# Neural-network predictions for real and hypothetical materials

| formula | space group | method | log moment slope with log volume |
|---|---|---|---|
| Cs$_{2}$CuTaSe$_{4}$ | Fddd | ML-r2SCAN meta-GGA | 0.0 |